Crystal, Symmetry, Functional, Estimated band gap [eV]
Cu2Mn3Se4, C2/c, ML-HSE06, 1.84
Sr2Ce2S5, P-3m1, ML-HSE06+D3, 2.55